Estimated by a model fitted to DFT

formula  symmetry  case  theory  remark  result
monoclinic Ga2O3  -  Ni_i interstitial beside C in place of one O atom  surrogate HSE06  shallow levels aren't counted  transition level for +2/+1 relative to the VBM 2.56 eV
bulk 2H-WSe2  -  Al on W's site next to a vacancy of W  estimated HSE06  shallow levels aren't counted  0/-1 thermodynamic level (from VBM) 0.43 eV
monoclinic HfO2  P21/c  Nb_Hf-W_Hf pair  ML-HSE06  shallow levels aren't counted  location of ε(0/-1) above the valence band edge 4.49 eV
diamond cubic Si  Fd-3m  V_Si vacancy next to a Cu interstitial  ML-predicted HSE06  shallow levels aren't counted  thermodynamic +1/0 level above the valence band 0.23 eV